CoAg2SiS4 in I-42m, silver interstitial migration, ion charge: 1, path: the easiest by ML-r2SCAN on a learned potential's paths → migration barrier 0.11 eV
CaRbI3 in P-43m by ML-HSE06 → electronic permittivity 3.09
K2Sn2O3 in Pmna by ML-r2SCAN+rVV10 → predicted band gap 2.01 eV
W2CuSrO8 in C2 by ML-PBEsol → predicted band gap 0.64 eV